crystal & theory & remark & result \\
\hline
interface of potassium metavanadate with calcium stannate, coherently strained to (001)-oriented BaSn$_{0.25}$Ti$_{0.75}$O$_3$ & an ML model of a dielectric-dependent hybrid + spin-orbit coupling & this method failed a lab check & valence band offset of KVO$_3$ with respect to CaSnO$_3$ 0.82 eV \\
interface of β-Ga$_2$O$_3$ with β-AlGaO$_3$, coherently strained to ($\bar{2}$01)-oriented β-Al$_{0.25}$In$_{0.25}$Ga$_{1.5}$O$_3$ & an ML model of a dielectric-dependent hybrid + spin-orbit coupling & this method failed a lab check & valence band offset of β-Ga$_2$O$_3$ with respect to β-AlGaO$_3$ 0.16 eV \\
interface of yttrium scandate with Ca$_{0.5}$Pb$_{0.5}$Hf$_{0.5}$Ge$_{0.5}$O$_3$, coherently strained to (001)-oriented KNbO$_3$ & an ML model of a dielectric-dependent hybrid + spin-orbit coupling & this method failed a lab check & valence band offset of YScO$_3$ with respect to Ca$_{0.5}$Pb$_{0.5}$Hf$_{0.5}$Ge$_{0.5}$O$_3$ -0.92 eV \\
BaSn0.25Ti0.75O3/SrZr0.5Sn0.5O3 on SrHfO3(001) & an ML model of a dielectric-dependent hybrid + spin-orbit coupling & this method failed a lab check & valence band offset of BaSn$_{0.25}$Ti$_{0.75}$O$_3$ with respect to SrZr$_{0.5}$Sn$_{0.5}$O$_3$ 0.77 eV \\
interface of β-Ga$_{1.5}$In$_{0.5}$O$_3$ with β-In$_{0.25}$Al$_{0.75}$GaO$_3$, coherently strained to (010)-oriented β-Al$_{0.25}$Ga$_{1.75}$O$_3$ & an ML model of a dielectric-dependent hybrid + spin-orbit coupling & this method failed a lab check & valence band offset of β-In$_{0.5}$Ga$_{1.5}$O$_3$ with respect to β-Al$_{0.75}$In$_{0.25}$GaO$_3$ 0.03 eV \\
interface of β-AlGaO$_3$ with β-Ga$_{1.25}$Al$_{0.75}$O$_3$, coherently strained to ($\bar{2}$01)-oriented β-Al$_{1.25}$In$_{0.25}$Ga$_{0.5}$O$_3$ & an ML model of a dielectric-dependent hybrid + spin-orbit coupling & this method failed a lab check & valence band offset of β-AlGaO$_3$ with respect to β-Al$_{0.75}$Ga$_{1.25}$O$_3$ -0.08 eV \\
SrSnO3/KTa0.25Nb0.75O3 on SrTiO3(001) & an ML model of a dielectric-dependent hybrid + spin-orbit coupling & this method failed a lab check & valence band offset of SrSnO$_3$ with respect to KTa$_{0.25}$Nb$_{0.75}$O$_3$ -0.55 eV \\
interface of silver niobate with calcium zirconate, coherently strained to (001)-oriented PbSn$_{0.75}$Ti$_{0.25}$O$_3$ & an ML model of a dielectric-dependent hybrid + spin-orbit coupling & this method failed a lab check & valence band offset of AgNbO$_3$ with respect to CaZrO$_3$ 1.21 eV \\